Estimates for ideal, clean interfaces

Task: estimate the surrogate r²SCAN+rVV10 result for NiAl(110) on Ti-ended Ti2AlC(0001) (211 MAX structure) (remark: this method has passed no lab check, and failed one on pairs that react).
Answer: work of separation 4.23 J/m^2

Task: estimate the surrogate r²SCAN+rVV10 result for a film of TiAl (101) on LaB₆ (111) (remark: this method has passed no lab check, and failed one on pairs that react).
Answer: work of separation 2.81 J/m^2

Task: estimate the surrogate r²SCAN+rVV10 result for Cmmm Ta5B6(111) on P4/mmm Sr2Nb5O9(001).
Answer: work of separation 1.91 J/m^2

Task: estimate the surrogate r²SCAN+rVV10 result for a film of La (111) on TaN-terminated ε-TaN-structured TaN (11−21) (remark: this method has passed no lab check, and failed one on pairs that react).
Answer: work of separation 2.78 J/m^2

Q: What does surrogate r²SCAN+rVV10 give for P2₁/m ZrS₃ (001) with an I-42m NiSi₃P₄ (102) overlayer?
A: The work of separation is 0.26 J/m^2.

Q: What does surrogate r²SCAN+rVV10 give for Pb(001) on Nb2O5(111) (B-type pentoxide structure) (remark: this method failed a lab check: a work of adhesion's change between two substrates)?
A: The work of separation is 0.42 J/m^2.

Q: What does surrogate r²SCAN+rVV10 give for P2₁ Te₂O₅ (001) with a P6₃/mmc AlTi₄N₃ (0001) overlayer (remark: this method failed a lab check: work of separation)?
A: The work of separation is 3.98 J/m^2.

Q: What does surrogate r²SCAN+rVV10 give for R-3m Ba₃As₂O₈ (01-12) with a Cmcm ScGe₂ (010) overlayer (remark: this method failed a lab check: work of separation)?
A: The work of separation is 1.09 J/m^2.

Q: What does surrogate r²SCAN+rVV10 give for Pm-3m NdCd (100) with a Fm-3m NbN (100) overlayer?
A: The work of separation is 1.93 J/m^2.

Task: estimate the surrogate r²SCAN+rVV10 result for Pnma TiB (101) with an I4/mcm Ni₂B (101) overlayer.
Answer: work of separation 4.52 J/m^2

Task: estimate the surrogate r²SCAN+rVV10 result for P-62m Pt2Ge(10-10) on Cmcm Nb2B3(010).
Answer: work of separation 4.41 J/m^2

Q: What does surrogate r²SCAN+rVV10 give for Pm-3m LiTl (111) with a P6/mmm YCu₅ (0001) overlayer?
A: The work of separation is 2.33 J/m^2.